Estimates, from a fitted model

Columns: ML-estimated Young's modulus [GPa]; ML-estimated thermal conductivity κ [W/(m K)]; ML-estimated bulk modulus [GPa]; ML-estimated volume per atom [Å³]
Si0.98As0.02Sn, 90 20.4 64 27
Gd6O14Sr3Ti, 165 1.33 128 14.6
WCo2B4, 440 41.2 303 8.3
Zr0.85Ni0.15 (space group P63/mmc), 89 6.9 97 21
Mn2.1Nb0.9, 228 6.3 166 13.6
Ni9SnLa2, 146 12.7 128 15.0
IrInSr, 86 11.6 79 24
Ag2S0.89Se0.11, 28.6 0.270 60 19.3